A fitted model's guesses for known or invented materials (not first-principles results).

ML-HSE06 + SOC run on GaAs0.3125Sb0.6875/aluminum phosphide interface on GaSb(001) (remark: this method failed a lab check) finished: electron barrier from GaAs0.3125Sb0.6875 into AlP = -0.1 eV
ML-HSE06 run on orthorhombic Sr2YAlO5 in Ima2 finished: predicted VBM–CBM gap = 5.0 eV